Estimates, from a fitted model

ML-estimated band-gap energy [eV]
Fe0.4In1.6O3 is 2.49
Mn0.25Cd0.75Se is 2.12
Cs2.97K0.03Nb2AsSe11 (Cc, No. 9) is 1.40
Cu0.8Ag0.2InP2Se6 (P-31c) is 1.47
NaZn4P3 is 1.44
C3Te8 is 1.02
Si0.5Ga0.5 is 0.79
Hg3Sb2(SeCl4)2 is 3.16
La4Mn(SbS5)2 is 1.55
Tl0.56Ag0.24Fe1.6Se2 is 0.76
BaZrSe2.7S0.3 is 1.27
FeCu0.06Ag0.94Se2 is 0.30
K3Nb2CuO12 is 2.18
BaSi(PO4)2 (C2/m, No. 12) is 7.89
Nd2W4O11 (C2/c, No. 15) is 1.19
RbLuTe2O6 (Pnma, No. 62) is 3.77
Al0.07FeC2.93 is 1.33
bismuth selenochloride is 1.52
Rb2PtC4O4I2 (P21/c) is 2.60
Al0.77In0.23As0.57Sb0.43 is 1.52
Er1.88Yb0.12O2Se is 3.29
Cu0.67Ga1.33S2.6 is 1.67
Cl2Mo2Se is 1.72
CrS0.7Se0.3Br is 1.34
Gd0.8Bi0.2VO4 is 3.15
Al0.1Cd0.9Sb0.11Te0.89 is 1.33
Mg3(B25N4)2 is 2.76
In1.99S0.01O3 is 3.31
Tl0.3Cs0.7SbSe2 is 1.41
MoTeS1.2Se2.8 is 1.11
CdAgSbS3 (Cc, No. 9) is 1.88
Ag2PtI4 is 1.52